Estimates, from a fitted model

Just to confirm, the room-temperature ML-estimated band gap of CaO2.79F0.21 is 4.96 eV.